Estimates for ideal, clean interfaces

At the ML-r2SCAN+rVV10 level, the Ti(0001)/Cu₂GeTe₃(101) interface shows a work of separation of 2.61 J/m².